Neural-network predictions for materials that may not exist (not simulated directly):

In0.8125Al0.1875As0.8125Sb0.1875/MgS0.5625Te0.4375 on In0.81Al0.19As(001) by ML-HSE06 with spin–orbit coupling (remark: this method failed a lab check) → valence band step from MgS0.5625Te0.4375 to In0.8125Al0.1875As0.8125Sb0.1875 1.16 eV
PtSe2(0001) (P-3m1)/LaP(100) (Fm-3m) by ML-r²SCAN+rVV10 with HSE06 band edges (remark: this method failed a lab check) → ΦBn -0.06 eV
BiIn2GaS6 (space group P2_1/m), Co_Ga by ML-r²SCAN+rVV10 with HSE06 band edges (remark: further charges may be stable) → trap level Et − Ev (+/0) 0.44 eV
CoSi–AlGaN2(10-10) interface by ML-r²SCAN → interface energy per unit area 2.24 J m-2
CuAu(101) on KBr(001) (rock salt structure) by ML-r²SCAN+rVV10 (remark: this method failed a lab check) → work of separation 0.44 J m-2
BaZr12Ru2O7(01-12) surface (space group P-3m1) by ML-r²SCAN → WF 3.08 eV
Co2NiPtN2 (space group R3m) by ML-r²SCAN → ωp 3.86 eV
4H-SiC channel with an In0.5Y0.5O1.29N0.14 dielectric by ML-r²SCAN with hybrid band edges (remark: a learned potential made the glass; this method failed a lab check) → conduction band step from 4H-SiC to In0.5Y0.5O1.29N0.14 -1.56 eV
Hf2SnC (hafnium tin carbide) (space group P6_3/mmc), V_C^0, C-rich chemical potentials by ML-r²SCAN → formation energy 3.58 eV
wurtzite-stannite Cu2HgSiSe4, Cu_Hg + Hg_Cu antisite pair, charge: 0 by ML-r²SCAN → formation energy of a close antisite pair 0.33 eV
Mg3ZnSe4 (space group P-43m), Al on Zn's site by ML-r²SCAN+rVV10 with HSE06 band edges (remark: further charges may be stable) → trap level Et − Ev (+/0) 3.22 eV
Mg3Al2Ru3O12 (space group Ia-3d), Ru_Al, growth conditions giving the lowest defect formation energy by ML-r²SCAN with HSE06 band edges (remark: further charges may be stable) → ΔHf (EF = E_VBM + Eg/2) 0.61 eV
La2Ge3Te6 (space group C2/m) by ML-r²SCAN → optical dielectric constant calculated with r2SCAN 14.8
Mg2ZnP2(11-20) surface (space group P3m1) by ML-r²SCAN+rVV10 → surface energy σ 0.95 J m-2
AgNbO3/Ba0.5Sr0.5TiO3, strained to KTa0.75Nb0.25O3 (001) by an ML model of a dielectric-dependent hybrid with spin–orbit coupling (remark: this method failed a lab check) → valence band step from Ba0.5Sr0.5TiO3 to AgNbO3 0.46 eV
Sc7Zr3S12 (space group P-3), V_Zr^0, Zr-rich chemical potentials by ML-r²SCAN+rVV10 → formation energy 1.22 eV